Estimates for ideal, clean interfaces

Formula & Functional & Remark & Work of separation W_sep [J/m^2] \\
\hline
rhombohedral potassium lanthanum sulfide (10-14) on a cubic barium zirconate (100) substrate & ML-r2SCAN+rVV10 & - & 1.67 \\
hexagonal ruthenium(10-10) on an orthorhombic antimony trisulfide (100) substrate & ML-r2SCAN+rVV10 & this method failed a lab check: work of separation & 2.81 \\
cubic CoGa(110) on a trigonal Ni2In3(01-11) substrate & ML-r2SCAN+rVV10 & - & 2.33 \\
orthorhombic chromium monoboride (111) on a monoclinic niobium diarsenide (001) substrate & ML-r2SCAN+rVV10 & - & 3.45 \\
gallium selenide (0001) [P63/mmc] on a cubic aluminum phosphide (111)B substrate & ML-r2SCAN+rVV10 & - & 0.22 \\
hexagonal Ta2GaC(0001) on a rhombohedral RbHoO2(10-11) substrate & ML-r2SCAN+rVV10 & this method failed a lab check: work of separation & 0.79 \\
tetragonal tungsten disilicide (110) on a B1 potassium fluoride (100) substrate & ML-r2SCAN+rVV10 & this method failed a lab check: work of separation & 0.51 \\
Rh(001) on B-ended ZrB2(0001) (aluminium diboride structure) & ML-r2SCAN+rVV10 & this method has passed no lab check, and failed one on pairs that react & 5.83 \\